Sr7In17CuSi2Sn7 in Pca2_1 by ML-r2SCAN, quasi-harmonic to first order → r²SCAN orientation-averaged coefficient of linear thermal expansion at 300 K 17 ppm/°C
palmierite-type Ba3(PO4)2 by ML-r2SCAN → average linear thermal expansivity at T = 300 K 15 ppm/°C
Rh2PdSi3 in Pmma by ML-r2SCAN, quasi-harmonic to first order → r²SCAN orientation-averaged coefficient of linear thermal expansion at 300 K 9 ppm/°C
Zn2GeSiN4 in I-4 by ML-r2SCAN, quasi-harmonic to first order → r²SCAN orientation-averaged coefficient of linear thermal expansion at 300 K 4 ppm/°C
Mo3IrC2 in P-6m2 by ML-r2SCAN, quasi-harmonic to first order → r²SCAN orientation-averaged coefficient of linear thermal expansion at 300 K 5 ppm/°C
Ir2CoSn in I4/mmm by ML-r2SCAN → average linear thermal expansivity at T = 300 K 10 ppm/°C
BaSr3Zr2Pb2O12 in Fm-3m by ML-r2SCAN → average linear thermal expansivity at T = 300 K 9 ppm/°C
Zn5CN2 in P222_1 by ML-r2SCAN, quasi-harmonic to first order → r²SCAN orientation-averaged coefficient of linear thermal expansion at 300 K 12 ppm/°C
V5S8 in C2/m by ML-r2SCAN, quasi-harmonic to first order → r²SCAN orientation-averaged coefficient of linear thermal expansion at 300 K 12 ppm/°C
AgTaO3 in Pm-3m by ML-r2SCAN, quasi-harmonic to first order → r²SCAN orientation-averaged coefficient of linear thermal expansion at 300 K 8 ppm/°C
HfRhPdCu in Pmmm by ML-r2SCAN, quasi-harmonic to first order → r²SCAN orientation-averaged coefficient of linear thermal expansion at 300 K 10 ppm/°C
Hf8Ti8SiSb15 in I-43m by ML-r2SCAN, quasi-harmonic to first order → r²SCAN orientation-averaged coefficient of linear thermal expansion at 300 K 10 ppm/°C